Properties predicted by machine learning for possibly hypothetical materials (not first-principles results).

formula & space group & method & heat of formation [eV atom⁻¹] \\
\hline
In4Ga3SnSbPb3 & #191 & ML-r2SCAN meta-GGA & 0.08 \\